film of IrO2(110) [P42/mnm] on HfO2(111) [Fm-3m] / ML-r²SCAN+rVV10 (remark: this method failed a lab check) / W_sep: 2.02 J/m^2
film of BeSe(110) [F-43m] on ZnSnF6(01-12) [R-3] / ML-r²SCAN+rVV10 (remark: this method failed a lab check) / W_sep: 0.64 J/m^2
film of Al(110) [Fm-3m] on BaO(100) [Fm-3m] / ML-r²SCAN+rVV10 (remark: this method failed a lab check) / W_sep: 1.18 J/m^2
film of NdCd(110) [Pm-3m] on SrZrO3(001) [Pnma], fit 2 / ML-r²SCAN+rVV10 (remark: this method failed a lab check) / W_sep: 1.63 J/m^2
film of Na(110) [Im-3m] on AlN(10-10) [P63mc] / ML-r²SCAN+rVV10 (remark: this method failed a lab check) / W_sep: 0.95 J/m^2
film of IrP3(100) [Im-3] on BiInO3(100) [Pna21] / ML-r²SCAN+rVV10 (remark: this method failed a lab check) / W_sep: 1.62 J/m^2
film of KO(010) [Cmce] on AgIn5Se8(001) [P-42m] / ML-r²SCAN+rVV10 (remark: this method failed a lab check) / W_sep: 0.47 J/m^2
film of Mg(0001) [P63/mmc] on AlInAs2(100) [P-4m2] [zincblende (110)], fit 2 / ML-r²SCAN+rVV10 (remark: this method failed a lab check) / W_sep: 1.01 J/m^2
film of Ag(111) [Fm-3m] on SrNiF6(10-10) [R-3m] / ML-r²SCAN+rVV10 (remark: this method failed a lab check) / W_sep: 1.33 J/m^2
film of InGaP2(100) [P-4m2] [zincblende (110)] on IrO2(101) [P42/mnm] / ML-r²SCAN+rVV10 (remark: this method failed a lab check) / W_sep: 1.85 J/m^2
film of YScO3(001) [Pnma] on NbFeSb(100) [F-43m] / ML-r²SCAN+rVV10 (remark: this method failed a lab check) / W_sep: 1.94 J/m^2
film of Bi2O3(010) [P21/c] on YCu5(0001) [P6/mmm] / ML-r²SCAN+rVV10 (remark: this method failed a lab check) / W_sep: 1.78 J/m^2
film of LiCoO2(0001) [R-3m] on CaMg2As2(0001) [P-3m1] / ML-r²SCAN+rVV10 (remark: this method failed a lab check) / W_sep: 1.28 J/m^2
film of Hf(0001) [P63/mmc] on TiSe2(0001) [P-3m1] / ML-r²SCAN+rVV10 (remark: this method failed a lab check) / W_sep: 2.39 J/m^2
film of KCuO2(010) [Cmcm] on KHgF3(100) [Pm-3m] / ML-r²SCAN+rVV10 (remark: this method failed a lab check) / W_sep: 0.93 J/m^2
film of HfO2(001) [P42/nmc] on Bi12SiO20(100) [I23] / ML-r²SCAN+rVV10 (remark: this method failed a lab check) / W_sep: 1.23 J/m^2
P-31m Ta2N(0001) on Pbcn W2C(010) / ML-r²SCAN+rVV10 (remark: this method failed a lab check) / W_sep: 6.19 J/m^2
film of MgCN2(01-12) [R-3m] on In2O3(100) [Ia-3] / ML-r²SCAN+rVV10 (remark: this method failed a lab check) / W_sep: 1.09 J/m^2
P42/mnm MgH2(101) on Fm-3m LaN(100) / ML-r²SCAN+rVV10 (remark: this method failed a lab check) / W_sep: 0.80 J/m^2
Fm-3m GeTe(110) on Pmc21 AlInN2(100) [wurtzite (11-20)] / ML-r²SCAN+rVV10 (remark: this method failed a lab check) / W_sep: 1.33 J/m^2
Pm-3m LaCd(100) on I-42m Cu2CdSiTe4(001) / ML-r²SCAN+rVV10 (remark: this method failed a lab check) / W_sep: 2.42 J/m^2
film of VB(010) [Cmcm] on Ba2SnO4(001) [I4/mmm] / ML-r²SCAN+rVV10 (remark: this method failed a lab check) / W_sep: 1.32 J/m^2
film of Hf(10-10) [P63/mmc] on InP(111)A [F-43m], fit 2 / ML-r²SCAN+rVV10 (remark: this method failed a lab check) / W_sep: 3.26 J/m^2
film of Li2O(111) [Fm-3m] on Pr2O2S(0001) [P-3m1] / ML-r²SCAN+rVV10 (remark: this method failed a lab check) / W_sep: 0.65 J/m^2
R-3 Y6WO12(01-12) on P-3m1 Ba3MgNb2O9(11-20) / ML-r²SCAN+rVV10 (remark: this method failed a lab check) / W_sep: 1.60 J/m^2
film of SrHfO3(010) [Pnma] on ZnGeAs2(100) [I-42d], fit 2 / ML-r²SCAN+rVV10 (remark: this method failed a lab check) / W_sep: 1.05 J/m^2
film of ZrMo2(111) [Fd-3m] on C(0001) [P63/mmc] / ML-r²SCAN+rVV10 (remark: this method failed a lab check) / W_sep: 1.60 J/m^2
film of Th2N2Te(102) [I4/mmm] on PbTiO3(100) [P4mm] / ML-r²SCAN+rVV10 (remark: this method failed a lab check) / W_sep: 1.81 J/m^2
film of C(100) [Fd-3m] on CuAlO2(01-12) [R-3m] / ML-r²SCAN+rVV10 (remark: this method failed a lab check) / W_sep: 2.18 J/m^2
film of ZrRh3(110) [Pm-3m] on NiAs(10-11) [P63/mmc] / ML-r²SCAN+rVV10 (remark: this method failed a lab check) / W_sep: 3.83 J/m^2
film of K3OI(110) [Pm-3m] on Si(100) [Fd-3m] / ML-r²SCAN+rVV10 (remark: this method failed a lab check) / W_sep: 0.88 J/m^2
film of CdS(10-10) [P63mc] on Si3N4(10-10) [P63/m], fit 3 / ML-r²SCAN+rVV10 (remark: this method failed a lab check) / W_sep: 1.26 J/m^2